Calculated results with some random noise added

Crystal & Symmetry & Case & Functional & Remark & Result \\
\hline
zinc-blende ZnTe & - & N-on-Te substitution immediately neighbouring one Cl atom in place of a host Te atom & approximate HSE06 & the host may rearrange around Cl_Te–N_Te(-2); the host may rearrange around Cl_Te(-1) & binding energy at E_F = the conduction band's bottom -0.15 eV \\
monoclinic ZrO2 & - & first-neighbour pair formed by substitutional Al on the Zr site and one C atom in place of a host O atom & approximate HSE06 & - & binding energy (positive if they attract) (Al_Zr(-1) + C_O(+2) → Al_Zr–C_O(+1)) 2.15 eV \\
wurtzite GaN & - & Ge substituting for Ga next to a V_N vacancy & approximate HSE06 & - & pair binding energy at total charge +1 0.33 eV \\
c-Si & - & nearest-neighbour pair of substitutional C on the Si site and Bi occupying one Si site & approximate HSE06 & - & reaction energy gain for Bi_Si(+1) + C_Si(0) → Bi_Si–C_Si(+1) 0.27 eV \\
2H-MoS2 & P63/mmc & V_S vacancy beside F substituting for S & approximate HSE06 & - & binding energy of the complex formed via F_S(0) + v_S(-1) → F_S–v_S(-1) 0.1 eV \\
monoclinic HfO2 & - & S substituting for O paired with W in place of one Hf atom & approximate HSE06 & some electrons of S_O–W_Hf(-3) may be the host's own; a level of S_O–W_Hf may be missing & transition level above valence band (-1/-3) 5.18 eV \\
MgO & Fm-3m & Pd migration by the interstitial mechanism, rock-salt, charge 0 & approximate HSE06 & - & activation energy for migration (in all three dimensions) 0.28 eV \\
SiGe & F-43m & Mg migration by the interstitial mechanism, ordered zinc-blende, charge +2 & approximate r2SCAN & - & long-range migration barrier (in all three dimensions) 1.16 eV \\